| Formula | Method | ρ_mass [g/cm³] |
|---|---|---|
| a-Sb₄₁S₃₁Si₁₀Te₁₀Ga₈ | an ML model of a learned potential | 4.47 |
| a-Si₀.₇Ta₀.₂₂Sr₀.₀₈O₁.₂₄N₀.₅₃ | an ML model of a learned potential | 3.98 |
| a-Te₅₄Al₂₁S₁₂Ga₇As₆ | an ML model of a learned potential | 4.67 |
| a-Te₈₈Ga₆Ge₃Sb₃ | an ML model of a learned potential | 5.73 |